Machine-learning estimates, not calculations

wurtzite AlN in P63mc, Sc on Al's site next to interstitial Na by ML-HSE => pair binding energy (Sc_Al (q = 0) + Na_i (q = +1) ⇌ (Sc_Al-Na_i) (q = +1), > 0 is attractive) 0.17 eV
Mg1 O1 in No. 225, (Ga_O + Sc_Mg) complex by ML-HSE => pair binding energy (EF = Ev + Eg/2, > 0 is attractive) 0.52 eV
Ga1 In1 O4 Zn1 in No. 10, (Be_Ga + F_O) complex, ordered alloy structure by estimated HSE => pair binding energy (neutral defects, > 0 is attractive) 3.09 eV
diamond (C), (B_C + Mn_i) complex by surrogate HSE => pair binding energy (p-type limit, EF = Ev, > 0 is attractive) 2.88 eV
zincite (ZnO), (Sn_Zn + C_i) complex by surrogate HSE => pair binding energy (n-type limit, EF = Ec, > 0 is attractive) 0.94 eV
zinc-blende InP in F-43m, Al on In's site next to interstitial F by ML-predicted HSE => pair binding energy (Al_In (q = 0) + F_i (q = -1) ⇌ (Al_In-F_i) (q = -1), > 0 is attractive) 0.19 eV
HfZrO4 in Pc, La on Zr's site next to Li on Zr's site, an ordered alloy by ML-predicted HSE => pair binding energy (La_Zr (q = -1) + Li_Zr (q = -1) ⇌ (La_Zr-Li_Zr) (q = -2), > 0 is attractive) 0.67 eV
Si-I, (Ag_Si + Sb_Si) complex by ML-estimated HSE => pair binding energy (Ag_Si (q = -1) + Sb_Si (q = +1) ⇌ (Ag_Si-Sb_Si) (q = 0), > 0 is attractive) 0.76 eV
antiferrodistortive SrTiO3, (Ge_Sr + K_Sr) complex by ML-HSE => pair binding energy (Ge_Sr (q = +2) + K_Sr (q = -1) ⇌ (Ge_Sr-K_Sr) (q = +1), > 0 is attractive) 0.14 eV
c-In2O3, (Ba_In + O_i) complex by ML-estimated HSE => pair binding energy (Ba_In (q = -1) + O_i (q = +1) ⇌ (Ba_In-O_i) (q = 0), > 0 is attractive) 1.02 eV
zinc-blende ZnSe in F-43m, C on Se's site next to P on Zn's site by surrogate HSE => pair binding energy (C_Se (q = -1) + P_Zn (q = +1) ⇌ (C_Se-P_Zn) (q = 0), > 0 is attractive) 1.26 eV
alpha-quartz GeO2 in P3121, Sb on Ge's site next to Sc on Ge's site by ML-estimated HSE => pair binding energy (Sb_Ge (q = +1) + Sc_Ge (q = +1) ⇌ (Sb_Ge-Sc_Ge) (q = +2), > 0 is attractive) -0.12 eV